# Neural-network predictions for possibly hypothetical materials (not first-principles results)

Ca₃PSb (Pm3̄m) was studied in ML-r2SCAN, where its low-frequency dielectric constant equals 30.1.

the MoSi₂(110)/single-layer BiOI junction was studied in ML-r2SCAN+rVV10, where its unrelaxed work of adhesion equals 0.59 J m⁻².

Within ML-r2SCAN+rVV10 with HSE06 band edges, the Bi(0001)/Zr-terminated orthorhombic perovskite-type SrZrO₃(010) interface is found to have a φ_Bn of 2.63 eV.

Within ML-r2SCAN+rVV10, C₆H₇BrN₂O₃Pb (P2₁/c) is found to have a m_e* of 4.4 m_0.

A K_{Se} center in K₅TlInBSe₈ (P2₁) was studied in ML-HSE06 (remark: further charges may be stable), where its (0/−1) thermodynamic transition level above the valence band edge equals 1.42 eV.

a GaP₀.₀₆₂₅As₀.₉₃₇₅/Al₀.₈₇₅In₀.₁₂₅As heterostructure grown on GaAs(001) was studied in ML-HSE06 + SOC (remark: this method failed a lab check), where its valence band offset (GaAs₀.₉₃₇₅P₀.₀₆₂₅ relative to In₀.₁₂₅Al₀.₈₇₅As) equals 0.42 eV.

the TiSe₂/single-layer GaTe junction was studied in ML-r2SCAN+rVV10 with HSE06 band edges (remark: this method failed a lab check), where its φ_Bn equals 1.67 eV.

Within ML-HSE06, Pr₇GaNb₈O₃₂ (C2) (remark: 4f levels left out) is found to have an estimated band gap of 5.22 eV.